Estimated by a model fitted to DFT

{"formula": "3C-SiC", "sg": "F-43m, cubic", "case": "carbon-vacancy-assisted migration of carbon-site sulfur, singly positive", "xc": "ML-predicted r2SCAN", "migration barrier [eV]": 4.69}